Properties predicted by machine learning for real and hypothetical materials (not calculations).

YIn3 deposited on Ga2AsP(001) by ML-DFT-r2SCAN -> interface energy 0.18 J/m²
Au5Sn deposited on diamond(100) by ML-DFT-r2SCAN -> interface energy 4.20 J/m²
Ti2Pd3 deposited on α-Ga2O3(0001) by ML-DFT-r2SCAN -> interface energy -2.01 J/m²
Gd5Si3 on AlGaAs2(001) by ML-DFT-r2SCAN -> interface energy -0.98 J/m²
Zr3Ir deposited on Cd2SeTe(110) by ML-DFT-r2SCAN -> interface energy -0.23 J/m²
Gd3Si5 deposited on ZnO(10-10) by ML-DFT-r2SCAN -> interface energy -2.25 J/m²
TaN deposited on BeTe(110) by ML-DFT-r2SCAN -> interface energy -0.52 J/m²
Au5Sn deposited on H-terminated diamond(111) by ML-DFT-r2SCAN -> interface energy -0.70 J/m²
YIr2 deposited on Si(111), with Se segregated at the interface by ML-DFT-r2SCAN -> interface energy -0.35 J/m²
Hf2Si deposited on GaSb(100) by ML-DFT-r2SCAN -> interface energy 0.88 J/m²
TaPd2 deposited on Ge(110) by ML-DFT-r2SCAN -> interface energy 0.42 J/m²
Yb3Ge5 deposited on AlGaAs2(001) by ML-DFT-r2SCAN -> interface energy 0.08 J/m²
W deposited on GaN(0001) by ML-DFT-r2SCAN -> interface energy 2.03 J/m²
IrGe on AlSb(110) by ML-DFT-r2SCAN -> interface energy 0.37 J/m²
PdSi deposited on InP(100) by ML-DFT-r2SCAN -> interface energy 0.69 J/m²
ErSi deposited on GaN(000-1) by ML-DFT-r2SCAN -> interface energy 0.44 J/m²
W2B deposited on GaN(0001) by ML-DFT-r2SCAN -> interface energy 2.61 J/m²
Ni3B deposited on 3C-SiC(110) by ML-DFT-r2SCAN -> interface energy 1.86 J/m²
TiRh3 deposited on Si(111), with Ag segregated at the interface by ML-DFT-r2SCAN -> interface energy -0.65 J/m²
TaB on CdSe(0001) by ML-DFT-r2SCAN -> interface energy 1.58 J/m²
Y3Si5 deposited on β-Ga2O3(010) by ML-DFT-r2SCAN -> interface energy -1.55 J/m²
MgIn deposited on InAlP2(110) by ML-DFT-r2SCAN -> interface energy 0.25 J/m²
IrTe2 deposited on Si(100), with Cl segregated at the interface by ML-DFT-r2SCAN -> interface energy 0.41 J/m²
HfZn2 deposited on Ge(100) by ML-DFT-r2SCAN -> interface energy 0.47 J/m²
Au deposited on SiGe(110) by ML-DFT-r2SCAN -> interface energy 0.48 J/m²
NiSi2 deposited on Ga2AsSb(110) by ML-DFT-r2SCAN -> interface energy 0.86 J/m²
Hf2Ga deposited on InGaAs2(001) by ML-DFT-r2SCAN -> interface energy 0.04 J/m²
TaSi2 on InAlP2(110) by ML-DFT-r2SCAN -> interface energy 1.57 J/m²
RhIn deposited on c-BN(001) by ML-DFT-r2SCAN -> interface energy 4.84 J/m²
TiRu on 4H-SiC(000-1) by ML-DFT-r2SCAN -> interface energy 2.38 J/m²
V3B2 deposited on c-BN(110) by ML-DFT-r2SCAN -> interface energy 4.16 J/m²
OsB2 deposited on O-terminated diamond(111) by ML-DFT-r2SCAN -> interface energy -3.53 J/m²